Estimates for ideal, clean interfaces

- bct In(101)/tetragonal TaO2(101) junction: ML-predicted r²SCAN+rVV10 work of separation 1.07 J/m^2